orthorhombic Mg2Ru5B4 (Pbam) | ML-PBEsol | phonon-limited resistivity at 300 K: 34 μΩ cm
trigonal Nd3Ti10Ni3P6N3 (P3m1) | ML-r2SCAN | phonon-limited resistivity at 300 K: 97 μΩ cm
HoRuSi3 (Pm-3m) | ML-r2SCAN | phonon-limited resistivity at 300 K: 41 μΩ cm
hexagonal LaCuGa (P-62m) | ML-r2SCAN | phonon-limited resistivity at 300 K: 79 μΩ cm
CuGa8 (I4/mmm) | ML-PBEsol | phonon-limited resistivity at 300 K: 8 μΩ cm
orthorhombic Al17ZnCrIr6 (Amm2) | ML-PBEsol with spin–orbit coupling | phonon-limited resistivity at 300 K: 53 μΩ cm
YZr7N8 (Fm-3m) | ML-r2SCAN | phonon-limited resistivity at 300 K: 18 μΩ cm
orthorhombic ZnCu2Ge (Fmmm) | ML-r2SCAN | phonon-limited resistivity at 300 K: 12 μΩ cm